Task: estimate the ML-r2SCAN result for InRh4Se8 (No. 216).
Answer: mean sound speed 1.67 km s⁻¹

Q: What does ML-r2SCAN give for Ti2PtBi2 (No. 194)?
A: The mean interband ε″ (800–2500 nm) is 33.5.

Task: estimate the ML-r2SCAN result for MgPtF6 (P-31c).
Answer: hole effective mass along the c axis 4.5 m_e

Task: estimate the ML-r2SCAN shifted to the HSE06 gap + spin-orbit coupling result for MgBi2Y4Se10 (P-1).
Answer: direct absorption onset at α = 1 μm⁻¹ 1.72 eV

Task: estimate the ML-r2SCAN result for HfCuZn (No. 129).
Answer: resistivity–mean free path product (ρλ) 12.7 ×10⁻¹⁶ Ω m²

Task: estimate the ML-HSE06 result for Ti2WO7 (No. 13).
Answer: estimated lowest direct energy gap with spin–orbit effects 3.51 eV

Q: What does ML-r2SCAN give for Ti2PdNiCu2Al2 (P-4m2)?
A: The absorptive part of the interband relative permittivity at 5 eV is 11.0.

Task: estimate the ML-r2SCAN result for MgNaVO4 (No. 62).
Answer: refraction index 1.78

Q: What does ML-r2SCAN+rVV10 give for K2Cu3O2Cl (R-3)?
A: The Poisson ratio is 0.329.

Task: estimate the ML-r2SCAN result for AlHfF7 (No. 14).
Answer: e⁻ polaron binding energy 430 meV

Q: What does ML-r2SCAN give for Sr3LaPt4 (No. 123)?
A: The width of the energy range where the principal components of Re ε differ in sign is 0.000 eV.

Task: estimate the ML-r2SCAN+U result for Fe3Sb3PtS5O6 (P63/m).
Answer: E(next same-spin CB) − E(lowest CB) 0.01 eV

Q: What does ML-r2SCAN give for Hf4CuC2 (No. 63)?
A: The rms Fermi velocity ⟨v_F²⟩^(1/2) is 3.69 ×10⁵ m/s.

Q: What does ML-r2SCAN+U give for Gd2MgGa4Sb2O13 (No. 4) (300 K)?
A: The lattice thermal conductivity along the c axis is 2.27 W m-1 K-1.

Task: estimate the ML-r2SCAN+rVV10 shifted to the HSE06 gap result for Se6H10O (C2/c).
Answer: direct absorption onset at α = 1 μm⁻¹ 2.84 eV

Q: What does ML-r2SCAN give for MnAu3Sn4 (No. 225)?
A: The N(EF) with SOC is 0.399 per eV per atom.